Approximate values from a learned model for possibly hypothetical materials (not first-principles results):

* YErIn3Cu4Ni (#156): ML-r²SCAN mean linear thermal expansion at 300 K 15 ppm/K
* Ba2SbH5C6N6 (C2/c): ML-r²SCAN mean linear thermal expansion at 300 K 19 ppm/K
* Hf2Th12Nb2Ge3C3 (#123): ML-r²SCAN mean linear thermal expansion at 300 K 8 ppm/K
* HfV3B8 (#191): ML-r²SCAN, quasi-harmonic to first order mean linear thermal expansion at 300 K by r2SCAN 6 10⁻⁶/K
* Ti3BiO3 (R32): ML-r²SCAN mean linear thermal expansion at 300 K 10 ppm/K
* MnNi2 (#161): ML-r²SCAN mean linear thermal expansion at 300 K 12 ppm/K
* CrMnAlSi3 (#38): ML-r²SCAN mean linear thermal expansion at 300 K 9 ppm/K
* Hf6Ge2B (#189): ML-r²SCAN, quasi-harmonic to first order mean linear thermal expansion at 300 K by r2SCAN 7 10⁻⁶/K
* SrMnPuO6 (P-31c): ML-r²SCAN mean linear thermal expansion at 300 K 7 ppm/K
* Ni21Rh2W7O45 (#148): ML-r²SCAN, quasi-harmonic to first order mean linear thermal expansion at 300 K by r2SCAN 7 10⁻⁶/K
* Rb2K3OsO6 (#12): ML-r²SCAN+rVV10 mean linear thermal expansion at 300 K 21 ppm/K
* VCrGaGe (#216): ML-r²SCAN, quasi-harmonic to first order mean linear thermal expansion at 300 K by r2SCAN 17 10⁻⁶/K
* MgSn2B2O8 (P-1): ML-r²SCAN, quasi-harmonic to first order mean linear thermal expansion at 300 K by r2SCAN 5 10⁻⁶/K
* RbBiGeO4 (#11): ML-r²SCAN, quasi-harmonic to first order mean linear thermal expansion at 300 K by r2SCAN 17 10⁻⁶/K
* AlAsO3 (R-3c): ML-r²SCAN, quasi-harmonic to first order mean linear thermal expansion at 300 K by r2SCAN 8 10⁻⁶/K
* BaLa2InPd2Pt8 (#160): ML-r²SCAN, quasi-harmonic to first order mean linear thermal expansion at 300 K by r2SCAN 11 10⁻⁶/K
* Sc3Fe11Ge7 (#221): ML-r²SCAN mean linear thermal expansion at 300 K 12 ppm/K
* CaFe3CoB3 (#3): ML-r²SCAN, quasi-harmonic to first order mean linear thermal expansion at 300 K by r2SCAN 9 10⁻⁶/K
* Mg2Ta7NiO20 (Cmm2): ML-r²SCAN mean linear thermal expansion at 300 K 5 ppm/K
* TiNiP2 (P4/nmm): ML-r²SCAN mean linear thermal expansion at 300 K 11 ppm/K
* Ni4Be3Si3O13 (P-43n): ML-r²SCAN, quasi-harmonic to first order mean linear thermal expansion at 300 K by r2SCAN 3 10⁻⁶/K
* In7AsP6 (#36): ML-r²SCAN+rVV10 mean linear thermal expansion at 300 K 5 ppm/K
* Hf3NbAl2InAu (#174): ML-r²SCAN, quasi-harmonic to first order mean linear thermal expansion at 300 K by r2SCAN 9 10⁻⁶/K
* NaBC (P-6m2): ML-r²SCAN mean linear thermal expansion at 300 K 9 ppm/K